Surrogate-model predictions

| Formula | Theory | Remark | Work of separation [J/m²] |
|---|---|---|---|
| Zr$_{5}$Te$_{4}$(110)/AlGaAs$_{2}$(100) [zincblende (110)] stack | ML-predicted r2SCAN+rVV10 | this method failed a lab check: work of separation | 0.67 |
| Na$_{2}$Se(110)/Ca$_{4}$Sb$_{2}$O(001) stack | ML-predicted r2SCAN+rVV10 | - | 0.7 |
| ZnSe(110)/CuBSe$_{2}$(101) stack | ML-predicted r2SCAN+rVV10 | - | 0.65 |
| NbO(110)/KBr(100) stack | ML-predicted r2SCAN+rVV10 | this method failed a lab check: work of separation | 0.44 |
| TaGe$_{2}$(0001)/Ga(111) stack | ML-predicted r2SCAN+rVV10 | - | 2.07 |
| Ba$_{2}$Nb$_{5}$O$_{9}$(001)/KH(100) stack | ML-predicted r2SCAN+rVV10 | this method failed a lab check: work of separation | 1.79 |
| TaB(001)/SrZnO$_{2}$(001) stack | ML-predicted r2SCAN+rVV10 | this method failed a lab check: work of separation | 2.69 |
| Ca$_{3}$GeO(110)/Er$_{2}$O$_{2}$Se(0001) stack | ML-predicted r2SCAN+rVV10 | - | 1.37 |
| La(001)/OsB$_{2}$(210) | ML-predicted r2SCAN+rVV10 | this method has passed no lab check, and failed one on pairs that react | 3.17 |
| ZrGe(010)/TaNi$_{2}$(001) stack | ML-predicted r2SCAN+rVV10 | - | 3.52 |
| Ta$_{2}$Ni(211)/Ag(111) stack | ML-predicted r2SCAN+rVV10 | - | 3.09 |
| Y$_{2}$C(0001)/InSb(110) stack | ML-predicted r2SCAN+rVV10 | this method failed a lab check: work of separation | 1.9 |
| NbP(103)/MoP$_{2}$(111) stack | ML-predicted r2SCAN+rVV10 | - | 1.97 |
| Na(100)/ZnSb$_{2}$O$_{6}$(100) stack | ML-predicted r2SCAN+rVV10 | this method failed a lab check: work of separation | 2.26 |
| tetragonal TaAs(001)/cubic Rb₂PtCl₆(100) junction | ML-predicted r2SCAN+rVV10 | this method failed a lab check: work of separation | 0.17 |
| TiTe$_{2}$(0001)/MgCu$_{2}$(111) stack | ML-predicted r2SCAN+rVV10 | - | 1.2 |